# Surrogate-model predictions (not simulated directly)

## In0.75Ga0.25As0.5625P0.4375/In0.5625Al0.4375As0.4375P0.5625 on InP(001)
ML-HSE06+SOC results
remark: this method failed a lab check
CBO (In₀.₅₆₂₅Al₀.₄₃₇₅As₀.₄₃₇₅P₀.₅₆₂₅ relative to In₀.₇₅Ga₀.₂₅As₀.₅₆₂₅P₀.₄₃₇₅): 0.59 eV

## Li₅MnIn₂Bi₂Sb(102) surface (space group Amm2, orthorhombic)
ML-r2SCAN+rVV10 results
vacuum work function: 3.72 eV